* Pt3Co/a-SiO2 interface: ML-r²SCAN (remark: a learned potential made the glass; this method failed a lab check) effective metal work function 5.04 eV